Neural-network predictions for real and hypothetical materials (not calculations).

ML-DFT (r2SCAN) run on Sn3Ge2O4 (P-4n2) finished: elastic stiffness C12 = 32 GPa
ML-DFT (r2SCAN) run on LiMg(SiO3)(OH) (Pmn21) finished: elastic stiffness C12 = 52 GPa
ML-DFT (r2SCAN) run on Ca2As2O7 (P41212) finished: elastic stiffness C12 = 60 GPa
ML-DFT (r2SCAN) run on ZrNiInGa (F-43m) finished: elastic stiffness C12 = 104 GPa
ML-r2SCAN+U run on Ca2DyO4Cl (Pbcm) finished: elastic stiffness C12 = 54 GPa
ML-r2SCAN+rVV10 run on Cu2MgMnTe4 (I-42m) finished: elastic stiffness C12 = 46 GPa
ML-DFT (r2SCAN) run on LuMg2O4 (C2/m) finished: elastic stiffness C12 = 91 GPa
ML-DFT (r2SCAN) run on CsAsF6 (R-3) finished: elastic stiffness C12 = 9 GPa
ML-r2SCAN+rVV10 run on K3Y2Cl9 (R-3c) finished: elastic stiffness C12 = 15 GPa
ML-r2SCAN+rVV10 run on Sc5SnGe5 (C2/m) finished: elastic stiffness C12 = 54 GPa
ML-DFT (r2SCAN) run on Mg6RhPd2 (P-3m1) finished: elastic stiffness C12 = 61 GPa
ML-r2SCAN+rVV10 run on AcBr3 (P63/m) finished: elastic stiffness C12 = 20 GPa
ML-r2SCAN+rVV10 run on La3SrIr (Cc) finished: elastic stiffness C12 = 17 GPa
ML-DFT (r2SCAN) run on Y2Ni2Se (R-3m) finished: elastic stiffness C12 = 73 GPa
ML-DFT (r2SCAN) run on Co4C2AsSb (P-6m2) finished: elastic stiffness C12 = 133 GPa
ML-DFT (r2SCAN) run on Ba3Ra3Sr2Sb4O18 (P-3m1) finished: elastic stiffness C12 = 62 GPa
ML-DFT (r2SCAN) run on MgRu6Cu (Fm-3m) finished: elastic stiffness C12 = 199 GPa
ML-DFT (r2SCAN) run on InSn3Mo4W5O (Cm) finished: elastic stiffness C12 = 121 GPa
ML-r2SCAN+U run on SbV6O15 (Cm) finished: elastic stiffness C12 = 84 GPa
ML-DFT (r2SCAN) run on SnYAsF (P4/nmm) finished: elastic stiffness C12 = 58 GPa
ML-r2SCAN+rVV10 run on AgCuGa2S2Se2 (C2) finished: elastic stiffness C12 = 58 GPa
ML-DFT (r2SCAN) run on La2ZnTiO6 (P21/m) finished: elastic stiffness C12 = 108 GPa
ML-r2SCAN+rVV10 run on TlSbS2 (P21/m) finished: elastic stiffness C12 = 17 GPa
ML-DFT (r2SCAN) run on Cr4Co3SiSe14 (Immm) finished: elastic stiffness C12 = 40 GPa